According to ML-r2SCAN and r2SCAN+rVV10, CsCd15CuTe16Se3 (space group P-42m) has a static dielectric constant of 11.8.

At the ML-r2SCAN meta-GGA level, monoclinic HgCdO2 (space group C2/m, monoclinic) (remark: without LO-TO splitting) shows a highest zone-center phonon frequency of 647 cm⁻¹.

According to ML-r2SCAN+rVV10, Pt3Sn(111) on ThO2(111) (fluorite structure) (remark: this method failed a lab check) has a work of separation of 1.02 J/m².

According to ML-r2SCAN meta-GGA, Hf3Si2 on SiGe(001) has an interface energy of 1.02 J/m².

According to ML-r2SCAN+rVV10, the monoclinic Cu2GeS3(010)/monoclinic Y2SiO5(20-1) interface (remark: this method failed a lab check) has a work of separation of 0.97 J/m².

At the ML-r2SCAN meta-GGA level, monoclinic PbS2 (space group C2/c, monoclinic) (at 300 K) shows an isotopically pure lattice thermal conductivity of 1.10 W/(m K).

At the ML-r2SCAN with HSE06 band edges level, a Ca_Sr center in monoclinic SrAl4O7 (space group C2/c, monoclinic) (in the growth that favours it most) (remark: further charges may be stable) shows a formation energy with Fermi level in mid gap of 0.28 eV.

At the ML-GGA-PBEsol level, the tetragonal CaNiSb2(201) surface (space group P4/nmm, tetragonal) shows a surface energy of 0.70 J/m².

According to ML-r2SCAN meta-GGA, a-SiLaOxNy (Si:La = 63:37, O:N = 30:70) (remark: a learned potential made the glass) has a static dielectric constant of 16.2.

At the ML-r2SCAN meta-GGA level, the tetragonal CaMg2BiN(101) surface (space group P4/mmm, tetragonal) shows a surface energy of 0.90 J/m².

At the ML-r2SCAN+rVV10 level, monolayer HfS2 contacted by Au(110) shows a unrelaxed work of separation of 0.72 J/m².

At the ML-r2SCAN+rVV10 level, the monoclinic CoRhTe4(210) surface (space group P2/m, monoclinic) shows a work function of 5.03 eV.